Estimates for ideal, clean interfaces

Q: What does ML-r2SCAN+rVV10 give for the tantalum nitride (10-10) (P-62m)/perovskite calcium stannate (001) interface (remark: this method failed a lab check: work of separation)?
A: The work of separation (WoS) is 3.41 J/m^2.

Q: What does ML-r2SCAN+rVV10 give for the hexagonal tungsten mononitride (10-12)/cubic YPd3 (111) interface?
A: The work of separation (WoS) is 3.47 J/m^2.

Q: What does ML-r2SCAN+rVV10 give for I4/mcm Ir3Si(001) on Pnma HfSi(210)?
A: The work of separation (WoS) is 5.06 J/m^2.

Q: What does ML-r2SCAN+rVV10 give for Mo(110) on BaSO4(100) (baryte structure) (remark: this method failed a lab check: a work of adhesion's change between two substrates)?
A: The interfacial cleavage energy is 0.82 J/m^2.

Q: What does ML-r2SCAN+rVV10 give for the hexagonal SrAg5 (0001)/tetragonal HfSiS (001) interface?
A: The work of separation (WoS) is 0.97 J/m^2.

Q: What does ML-r2SCAN+rVV10 give for the cubic gallium arsenide (100)/orthorhombic barium magnesium fluoride (010) interface?
A: The work of separation (WoS) is 0.39 J/m^2.

Task: estimate the ML-r2SCAN+rVV10 result for the monoclinic titanium trisulfide (001)/tetragonal RuIn3 (101) interface.
Answer: work of separation (WoS) 0.96 J/m^2

Q: What does ML-r2SCAN+rVV10 give for the cubic gallium arsenide (111)B/rhombohedral TlErS2 (0001) interface?
A: The work of separation (WoS) is 0.38 J/m^2.